# ML estimates for possibly hypothetical materials

[ML-DFT-r2SCAN] melt-quenched amorphous Zr28.1Al5.9Sc3O50.5N12.6 (remark: a learned potential made the glass): static dielectric constant = 24
[ML-DFT-r2SCAN] amorphous Hf53Al27S20 oxide (remark: a learned potential made the glass): static dielectric constant = 12
[ML-DFT-r2SCAN] melt-quenched amorphous aluminum titanium oxide (Al0.68Ti0.32O1.66) (remark: a learned potential made the glass): static dielectric constant = 14
[ML-DFT-r2SCAN] amorphous Ti52Ba48 oxide (remark: a learned potential made the glass): static dielectric constant = 16
[ML-DFT-r2SCAN] melt-quenched amorphous Te-Ge-Se-Pt (37 at.% Ge, 7 at.% Se and 6 at.% Pt, balance Te) (remark: a learned potential made the glass): static dielectric constant = 26
[ML-DFT-r2SCAN] melt-quenched amorphous B-Ta-O (cation ratio B:Ta = 79:21) (remark: a learned potential made the glass): static dielectric constant = 6.4
[ML-DFT-r2SCAN] melt-quenched amorphous silicon magnesium yttrium oxide (Si0.6Mg0.35Y0.05O1.625) (remark: a learned potential made the glass): static dielectric constant = 6.6
[ML-DFT-r2SCAN] melt-quenched amorphous W18.4La11.6Ba4.1O44.9N21.1 (remark: a learned potential made the glass): static dielectric constant = 17